- Ga2Ni4Sb2Se9O3 (space group C2), at 300 K: ML-r2SCAN meta-GGA frequency at which the normalised accumulated lattice thermal conductivity reaches 90% 89 cm⁻¹
- orthorhombic AlRuPd intermetallic (space group Cmcm, orthorhombic): ML-r2SCAN meta-GGA VLT (10 nm film) 20.3 %
- monoclinic barium gold fluoride (BaAuF6) (space group C2/m, monoclinic): ML-r2SCAN shifted to the HSE06 gap direct optical absorption onset E_onset at 10 μm⁻¹ 3.34 eV
- orthorhombic Ru3NiCoIn3Y2 (space group Immm, orthorhombic): ML-r2SCAN meta-GGA ε_2^inter(1.5 eV) 26.7
- ScTi5Ir6 (space group Immm): ML-r2SCAN meta-GGA figure of merit ρλ along the optimal transport axis 8.1 ×10⁻¹⁶ Ω m²
- tetragonal Yb7CuNi2Au5 intermetallic (space group P4/mbm, tetragonal): ML-r2SCAN meta-GGA elastic tensor component C33 102 GPa
- Fm-3m CdF2(111)/P6_3mc ZnS(0001)B [4H polytype], lattice match 2: ML-r2SCAN+rVV10 shortest film–substrate distance 2.01 Å
- Sr4Fe2H13 (space group P312): ML-r2SCAN with spin–orbit coupling spin-splitting coefficient α_CB 0.0703 eV Å